compound, symmetry, case, functional, ΔH_sol (elemental solute reference) [eV]
Rh, -, Ge at infinite dilution, ML-r2SCAN, -0.80
Sb, R-3m, Ru at infinite dilution, ML-r2SCAN+rVV10, 1.32
omega-Ti, -, As at infinite dilution, ML-r2SCAN, -1.78
Sn, Fd-3m, dilute Al solute, ML-r2SCAN, 0.39